Machine-learning estimates, not calculations

polar orthorhombic HfO2, Ba on the Hf sublattice and Ta on the Hf sublattice on neighbouring sites | ML-HSE06 | fixed-charge binding energy (q = -2) 0.27 eV
monoclinic ZrO2, nearest-neighbor pair of a Cr atom at an interstitial site and Si substituting for Zr | surrogate HSE06 (remark: shallow levels aren't counted) | ε(+4/+3) measured down from the conduction band edge 4.93 eV
sapphire (Al2O3), aluminum vacancy beside beryllium substituting for aluminum | estimated HSE06 | binding energy (attraction positive) for Be_Al(-1) + v_Al(-2) → Be_Al–v_Al(-3) -0.13 eV
4H-SiC (space group P63mc), substitutional vanadium on the silicon site paired with potassium in an interstitial position | ML-estimated HSE06 | binding energy (positive if they attract) (vanadium_Si(+1) + K_i(+1) → vanadium_Si–K_i(+2)) 0.03 eV